Estimates for ideal, clean interfaces

At the ML-predicted r²SCAN+rVV10 level, the Re(0001)/CoSi2(111) (fluorite type) interface (remark: this method has passed no lab check, and failed one on pairs that react) shows a reversible work per unit area to separate the interface into two free surfaces of 4.4 J m⁻². At the ML-predicted r²SCAN+rVV10 level, the monoclinic Ni3Sn4(20-1)/hexagonal TaSi2(10-11) interface shows a work per unit area to separate the interface into two free surfaces of 2.6 J m⁻².